Surrogate-model predictions

{"compound": "alpha-quartz silicon(IV) oxide", "system": "complex formed by substitutional Ba on the Si site and substitutional Nb on the Si site (Ba_Si–Nb_Si)", "method": "surrogate HSE", "binding energy of the complex (> 0 is attractive) for (Ba_Si-Nb_Si)⁻¹ from Ba_Si⁻² + Nb_Si⁺¹ [eV]": 2.27}
{"compound": "zinc-blende ZnSe", "space_group": "F-43m", "system": "complex formed by substitutional C on the Se site and substitutional N on the Se site (C_Se–N_Se)", "method": "estimated HSE", "binding energy of the complex (> 0 is attractive) for (C_Se-N_Se)⁺¹ from C_Se⁺² + N_Se⁻¹ [eV]": 1.52}
{"compound": "zinc-blende GaAs", "space_group": "F-43m", "system": "interstitial Co next to interstitial Li", "method": "estimated HSE", "remark": "shallow levels aren't counted", "transition level ε(+2/0) measured down from the CBM [eV]": 0.09}
{"compound": "wurtzite AlN", "space_group": "P63mc", "system": "C on Al's site next to Te on N's site", "method": "ML-predicted HSE", "remark": "shallow levels aren't counted", "transition level ε(+4/+2) measured from the VBM [eV]": 0.35}